Mg2 N3 P1 (space group Cmm2) / ML-r2SCAN / phonon zero-point energy E<sub>ZP</sub> 96 meV atom⁻¹
Gd(SeO3)Cl (space group Pnma) / ML-r2SCAN / phonon zero-point energy E<sub>ZP</sub> 55.6 meV atom⁻¹
Ag3 O4 S2 Y3 (space group P2) / ML-r2SCAN / phonon zero-point energy E<sub>ZP</sub> 44.1 meV atom⁻¹
B6 Ba7 Mn1 O18 (space group P-1) / ML-r2SCAN+U / phonon zero-point energy E<sub>ZP</sub> 83 meV atom⁻¹
Be2 Mg1 Sn3 Te6 (space group C2/m) / ML-r2SCAN+rVV10 / phonon zero-point energy E<sub>ZP</sub> 26.0 meV atom⁻¹
Ag9 As2 La2 Na3 O12 (space group Pbam) / ML-r2SCAN / phonon zero-point energy E<sub>ZP</sub> 45.7 meV atom⁻¹
Bi1 N1 O6 Ra2 (space group C2/m) / ML-r2SCAN / phonon zero-point energy E<sub>ZP</sub> 62.1 meV atom⁻¹
Cu1 Fe1 O12 P3 Ti1 (space group R3c) / ML-r2SCAN+U / phonon zero-point energy E<sub>ZP</sub> 90 meV atom⁻¹